Estimates for ideal, clean interfaces

1. Ni₃P(110) grown on KTbS₂(10-14): ML-r²SCAN+rVV10 (remark: this method failed a lab check: work of separation) work per unit area to separate the interface into two free surfaces 1.1 J/m²
2. ErMg(100) grown on InS(100): ML-r²SCAN+rVV10 (remark: this method failed a lab check: work of separation) work per unit area to separate the interface into two free surfaces 3.2 J/m²
3. P63/mmc Ru(10-11) on P213 RuGe(100): ML-r²SCAN+rVV10 (remark: this method failed a lab check: work of separation) work per unit area to separate the interface into two free surfaces 4.3 J/m²
4. Na(110) on HfSi2(111) (C49 structure): ML-r²SCAN+rVV10 (remark: this method has passed no lab check, and failed one on pairs that react) reversible work per unit area to separate the interface into two free surfaces 1.2 J/m²